Task: estimate the ML-r2SCAN meta-GGA result for Ga5Mn4Ru [Cmm2].
Answer: predicted band gap 0.00 eV

Q: What does ML-r²SCAN with HSE06's shift give for amorphous Ga53Te47 (remark: a learned potential made the glass; this method failed a lab check)?
A: The predicted band gap energy by the Tauc method is 0.99 eV.

Q: What does ML-r2SCAN meta-GGA give for FeGeIrSbTa2 [P-1]?
A: The ε_elec from r2SCAN is 19.5.

Q: What does ML-r²SCAN+rVV10 give for amorphous Si50Zr30B20 oxide (remark: a learned potential made the glass)?
A: The tensile modulus is 66 GPa.